Machine-learning estimates for real and hypothetical materials (not first-principles results)

With ML-r²SCAN, we obtain for the (101) surface of La2HgC2 (C2/c) a work function φ of 2.71 eV.
With ML-r²SCAN, we obtain for the (213) face of Sc-Au compound ScAu₃ (I4/mmm, No. 139) a work function φ of 4.39 eV.
Calculations on the (101̄) face of Fe-Co-Ni compound Fe₂Co₃Ni₄ (C2/m, No. 12) with ML-r²SCAN yield a work function φ of 4.50 eV.
With ML-r²SCAN, we obtain for the (-111) surface of Eu3AuO6 (P-1) a work function φ of 5.28 eV.
Calculations on the (201) surface of TiRh2Si2 (P4/mbm) with ML-PBEsol yield a work function φ of 4.68 eV.
Calculations on the (001) face of Cs-Ba-Fe compound Cs₆Ba₉Fe₁₀ (Pm, No. 6) with ML-r²SCAN yield a work function φ of 2.06 eV.
With ML-r²SCAN, we obtain for the (001) face of Fe-Al-Ni compound FeAlNi (I4mm, No. 107) a work function φ of 4.16 eV.
Calculations on the (110) surface of CrAg4 (I4/m) with ML-r²SCAN+rVV10 yield a work function φ of 4.27 eV.
With ML-r²SCAN, we obtain for the (111) face of nickel monogermanide (NiGe) (Pnma, No. 62) a work function φ of 4.70 eV.
With ML-r²SCAN, we obtain for the FeRuPO(102) surface (P4/nmm, No. 129) a work function φ of 4.73 eV.
With ML-r²SCAN, we obtain for the (101̄0) face of lutetium zinc nitride (LuZnN) (P6₃/mmc, No. 194) a work function φ of 3.48 eV.
Calculations on the (111) face of Mn-Pt-Zn-Sn compound Mn₄Pt₁₀ZnSn (I422, No. 97) with ML-r²SCAN yield a work function φ of 4.74 eV.